monoclinic CaRuSiSe5 [P21]; ML-r²SCAN; electronic part of the relative permittivity at the r²SCAN level: 9.4
Mn3TePb4Se4O4 [C2/c]; ML-HSE; electronic dielectric constant: 9.1
Zr9MoSe7S15 [Cm]; ML-r²SCAN; electronic part of the relative permittivity at the r²SCAN level: 9.3
monoclinic YB5O8(OH)2 [C2]; ML-r²SCAN; electronic dielectric constant: 3.02